## amorphous As22Sb13Se56Te9
ML-r²SCAN+D3 results
remark: a learned potential made the glass
formation energy: -0.05 eV per atom

## ZnGa₂SiP₄ in I-42m, tetragonal
ML-r²SCANh results
electronic part of the relative permittivity (ε_el): 8.9

## amorphous (SiO₂)₀.₆₁₅(B₂O₃)₀.₁₉₂(Na₂O)₀.₀₉(GeO₂)₀.₁₀₃
ML-r²SCAN+rVV10 results
remark: a learned potential made the glass
mass density: 2.32 g/cm^3

## OsSbSe(10-1) surface in P2₁, monoclinic
ML-r²SCAN+rVV10 results
ionisation energy: 4.89 eV

## CaV2O6 in P42/mnm, at 300 K
ML-r2SCAN results
isotopically pure κ_ph: 2.56 W/mK

## TbFe₃(GaO₃)₄ in R32, rhombohedral
ML-HSE06 results
electronic part of the relative permittivity (ε_el): 4.53

## W₅₂Ti₂₈Al₂₀ glass (at.%)
ML-r2SCAN results
remark: a learned potential made the glass; the modulus is about 15% above a fully relaxed glass's
elastic modulus: 163 GPa

## ordered CdGeAs₀.₅P₁.₅ in C2, monoclinic, K interstitial (Kᵢ)
an ML model of the study of a defect (r²SCAN, against HSE06's band edges) results
remark: further charges may be stable
defect formation energy (DFE) with E_F at the center of the band gap, under defect-favoring growth conditions: 3.19 eV

## Sr₂₉Sm₂O₃₂(001) surface in I4/mmm, tetragonal, from the bulk band edges
ML-HSE06 results
remark: 4f levels left out
ionisation energy: 4.48 eV

## Fe₆₁Co₂₀P₁₉ glass (at.%)
ML-r2SCAN results
remark: a learned potential made the glass
formation energy: -0.11 eV per atom

## La₂SnAt₃Rh₄ in Fm-3m, cubic
ML-HSE06 results
predicted E_g: 0.00 eV

## amorphous Se₅₀Ge₄₀Te₁₀
ML-r2SCAN results
remark: a learned potential made the glass
zero-frequency dielectric constant: 14.4

## BaHfBi2 in R-3m
ML-r²SCAN+rVV10 results
bulk modulus: 50.2 GPa

## Y2RuPdGa4 in Amm2, (100) surface
ML-RPBE results
ΔE_H (RPBE): -0.42 eV

## CaNiSe₃ in R3, rhombohedral
ML-HSE06 results
predicted E_g: 0.97 eV

## amorphous SiO₂–SrO–Na₂O (82.8 mol% SiO₂, 16.2 mol% SrO, 1 mol% Na₂O)
ML-r²SCAN with HSE06's shift results
remark: a learned potential made the glass; this method failed a lab check
predicted optical band gap (Tauc): 6.67 eV